# Estimates from a network trained on simulations for known or invented materials

When the interface between IrGa and InAlAs2 (001) is calculated with ML-r²SCAN, the areal energy density of the interface is 0.69 J/m². When the interface between NiSi2 and ZnO (10-10) is calculated with ML-r²SCAN, the areal energy density of the interface is 0.08 J/m².